Calculated results with some random noise added

zinc-blende GaP in F-43m, Si on Ga's site next to Te on P's site | approximate HSE06 hybrid DFT | association energy ((Si(Ga)-Te(P)) (q = 0) formed from Si(Ga) (q = +1) + Te(P) (q = +1) + 2 e⁻, > 0 is attractive): 0.53 eV
SiC in F-43m, S migration by the interstitial mechanism, 3C, charge +2 | approximate r2SCAN meta-GGA | migration barrier for 3D diffusion: 2.8 eV
monoclinic HfO2, complex of the N interstitial and S incorporated on the O sublattice | approximate HSE06 hybrid DFT (remark: S_O–N_i(+5) can rearrange into a lower defect; S_O–N_i(+5) may not be converged; S_O–N_i(+3) can rearrange into a lower defect; S_O–N_i can rearrange into a lower defect; a level of S_O–N_i may be missing) | (5+/3+) CTL above the VBM: 0.95 eV
wurtzite GaN in P63mc, Mn on Ga's site next to Zn on Ga's site | approximate HSE06 hybrid DFT | (1−/2−) CTL above the VBM: 1.99 eV
MgO in Fm-3m, cubic, complex of the H interstitial and Ti incorporated on the Mg sublattice | approximate HSE06 hybrid DFT | association energy ((Ti(Mg)-H(i)) (q = -1) formed from Ti(Mg) (q = 0) + H(i) (q = -1), > 0 is attractive): 0.84 eV
wurtzite BeO in P63mc, interstitial H | approximate HSE06 hybrid DFT | (1+/1−) CTL above the VBM: 5.78 eV
zinc-blende GaAs in F-43m, cubic, complex of a missing As atom and N incorporated on the As sublattice | approximate HSE06 hybrid DFT (remark: N_As–v_As can rearrange into a lower defect) | (1+/1−) CTL above the VBM: 0.55 eV
α-quartz SiO2 in P3221, N on O's site next to P on Si's site | approximate HSE06 hybrid DFT | association energy ((N(O)-P(Si)) (q = 0) formed from N(O) (q = -1) + P(Si) (q = +1), > 0 is attractive): 2.88 eV
monoclinic ZrO2, oxygen divacancy | approximate HSE06 hybrid DFT | association energy ((v(O)-v(O)) (q = -2) formed from v(O) (q = -1) + v(O) (q = -1), > 0 is attractive): 0.25 eV
HfZrO4 in Pc, monoclinic, complex of Sc incorporated on the Hf sublattice and Mg incorporated on the Hf sublattice, an ordered alloy | approximate HSE06 hybrid DFT | association energy (Fermi energy at mid-gap, > 0 is attractive): -0.53 eV
GeO2 in P42/mnm, tetragonal, Cr interstitial migration, rutile, q=+3, unpaired electrons: 3 | approximate HSE06 hybrid DFT | barrier to migration in the [1 0 0] direction: 1.79 eV
beta-Ga2O3 in C2/m, C on O's site next to C on O's site | approximate HSE06 hybrid DFT (remark: C_O–C_O(+4) may not be converged; the host may rearrange around C_O–C_O(+4)) | association energy ((C(O)-C(O)) (q = +4) formed from C(O) (q = 0) + C(O) (q = +4), > 0 is attractive): 1.67 eV